{"compound": "amorphous Si61Hf16La16Al7 oxide", "method": "ML-r2SCAN+rVV10", "remark": "a learned potential made the glass", "elastic modulus [GPa]": 77}